Calculated results with some random noise added

According to approximate HSE06, the vacancy–Al complex (V(Ga)–Al(Ga)) in wurtzite GaN (P6_3mc, no. 186) has an Eb ((Al(Ga)-V(Ga))⁻² from Al(Ga)⁰ + V(Ga)⁻², positive if bound) of 0.04 eV.
According to approximate HSE06, the O–Sn complex (O(i)–Sn(Hf)) in baddeleyite-type HfO2 has an Eb ((Sn(Hf)-O(i))⁺¹ from Sn(Hf)⁰ + O(i)⁺¹, positive if bound) of 0.03 eV.
At the approximate HSE06 level, the O–P complex (O(i)–P(Si)) in alpha-quartz SiO2 shows an Eb ((P(Si)-O(i))⁺¹ from P(Si)⁺¹ + O(i)⁰, positive if bound) of -0.01 eV.